However they are worded, all statements below give machine-learned estimates of the named method's results, not calculations or measurements. Some random noise has been added.

ML-predicted HSE06 hybrid DFT | a Zr interstitial defect adjacent to a substitutional Cu impurity in germanium | binding energy (positive if they attract) (between neutral defects) | about 2.4 eV
Note that the ML-predicted HSE06 hybrid DFT trapping energy (energy released when the neutral cluster binds one more neutral interstitial) for a vacancy with three C on neighbouring lattice sites in diamond cubic Si (Fd-3m) after capturing an extra vanadium atom between lattice sites is 3.76 eV.
Q: What is the ML-predicted HSE06 hybrid DFT binding energy (positive if they attract) (between neutral defects) for the (W_Si–Zr_i) defect complex in diamond cubic Si? A: 2.8 eV.
For a system consisting of F_i-V_Be in bromellite (BeO), the ML-predicted HSE06 hybrid DFT E_bind (> 0 is attractive) for neutral pair from neutral constituents is 5.9 eV.
The binding energy (positive if they attract) (between neutral defects) that ML-predicted HSE06 hybrid DFT assigns to Au on Zr's site next to Sb on O's site in ZrSiO4 (I41/amd) is about 5.90 eV.
The entry for one Co atom in an interstitial position at the interface of Hf$_4$CuSi$_4$ (relaxed from COD 7213544) on SiGe(110) (remark: an idealized interface) records the ML-predicted r2SCAN meta-GGA segregation energy per dopant atom as -3.2 eV.
For a single B atom replacing Ge where Ti$_5$Ge$_3$ meets Ge(001) (remark: an idealized interface), the ML-predicted r2SCAN meta-GGA segregation energy per atom (most stable interface position minus a position inside the semiconductor) is about -0.3 eV.
Q: What is the ML-predicted HSE06 hybrid DFT pair binding energy for the first-neighbour pair formed by Si occupying one W site and one Au atom adsorbed on the sheet in ML WSe$_2$ (remark: all defects neutral)? A: 1.3 eV.
For the NiAl(110)/YOF(0001) (rhombohedral oxyfluoride structure) interface with F at 5.0 atoms per nm² (remark: not checked against measurements), the ML-predicted r2SCAN meta-GGA film-substrate work of separation (including relaxation, with the impurity remaining on the surface where it is more stable) is about 0.63 J/m².
For the Mn interstitial sitting between the HfO$_{1.22}$N$_{0.52}$ film and the SiGe(001) surface (remark: an idealized interface; a learned potential made the glass), we find the ML-predicted r2SCAN meta-GGA segregation energy (best interface site versus semiconductor bulk, negative values favour pile-up) to be -0.7 eV.
What does ML-predicted HSE06 hybrid DFT give for the complex binding energy (isolated defects minus complex) for neutral pair from neutral constituents of the Fe–Ga complex (Fe_Ge–Ga_Si) in zinc-blende SiGe (ordered alloy)? about 0.41 eV.
Here the relaxed work of separation (cost per unit area of detaching the film, with the impurity on the more favourable face) for Pt(001) deposited over N impurities at 2.4e14 cm⁻² on Li-ended LiAlO$_2$(101) (γ-LiAlO2 structure) (remark: this method failed a lab check: a work of adhesion's change between two substrates) is given by ML-predicted r2SCAN+rVV10 as about 0.98 J/m².
